Ga3Al5O12 (P-1, no. 2) / ML-DFT (r2SCAN) / ρ 4.61 g cm⁻³
HfB12(110)/LuIr2(111) interface / ML-r2SCAN+rVV10 / V_CPD 0.82 eV
perovskite YScO3, (100) slab, from the bulk band edges / ML-DFT (r2SCAN) / electron affinity (EA) 1.32 eV
Sn3W(PO4)6 (R3, no. 146) / ML-r2SCAN+rVV10 / ρ 4.04 g cm⁻³
KZrAlSb8Au (P-1, no. 2), antisite antimony on the potassium sublattice / ML-r2SCAN with HSE06 band edges (remark: further charges may be stable) / E_c − ε(−/0) 0.21 eV
CsLaSiS4 (P2_1, no. 4) / ML-r2SCAN+rVV10 shifted to the HSE06 gap / refractive index n (λ → ∞) 2.13
KPrMgCdS4 (P3m1, no. 156) / ML-r2SCAN and HSE06 / maximum thickness-shear electromechanical coupling coefficient k² 4.1 %
Mg7In12CoSnOs3 (C2/m, no. 12) / ML-DFT (r2SCAN) / optical reflectivity R at 650 nm 60.2 %